Estimates for ideal, clean interfaces

Compound	Method	Remark	Interfacial work of separation [J/m2]
cubic GaSb(110) on orthorhombic BeSiN2(100)	ML-r²SCAN+rVV10	-	1.33
hexagonal Si3N4(10-10) on hexagonal LiNbO2(0001)	ML-r²SCAN+rVV10	-	2.08
interface between Al3Sc(111) and corundum-structured Al2O3(01−12)	ML-r²SCAN+rVV10	this method failed a lab check: a work of adhesion's change between two substrates	1.28
tetragonal Ni2B(101) on hexagonal YCu5(10-10)	ML-r²SCAN+rVV10	-	3.64
interface between Zn(0001) and N-terminated MoN(11−20)	ML-r²SCAN+rVV10	this method has passed no lab check, and failed one on pairs that react	0.8
rhombohedral Ba3As2O8(0001) on cubic PbS(100)	ML-r²SCAN+rVV10	-	0.41
hexagonal HfB2(0001) on cubic TmIn3(100)	ML-r²SCAN+rVV10	-	3.51
cubic ErMg(100) on orthorhombic LaFeO3(100)	ML-r²SCAN+rVV10	this method failed a lab check: work of separation	2.92
orthorhombic Ca2SnO4(101) on hexagonal TlInS2(0001)	ML-r²SCAN+rVV10	-	0.4
cubic ThRh3(100) on hexagonal AuSn(10-11)	ML-r²SCAN+rVV10	-	3.52
hexagonal SrPd5(0001) on cubic Rb2O(111)	ML-r²SCAN+rVV10	this method failed a lab check: work of separation	0.74
cubic PrHg(100) on rhombohedral BaTiO3(11-20)	ML-r²SCAN+rVV10	this method failed a lab check: work of separation	1.78
orthorhombic TaB(001) on trigonal PtSe2(0001)	ML-r²SCAN+rVV10	-	1.63
tetragonal NbAs(101) on hexagonal CaIn2P2(0001)	ML-r²SCAN+rVV10	this method failed a lab check: work of separation	1.79
Co(0001) on TiSi(210) (FeB structure)	ML-r²SCAN+rVV10	this method has passed no lab check, and failed one on pairs that react	3.77
cubic CoSi(110) on monoclinic PbTi3O7(100)	ML-r²SCAN+rVV10	this method failed a lab check: work of separation	0.96